Surrogate-model predictions

At the surrogate HSE06 level, Y on Ga's site next to Zn on Ga's site in β-Ga2O3 (remark: shallow levels aren't counted) shows a +1/0 ionization level above the VBM of 0.67 eV.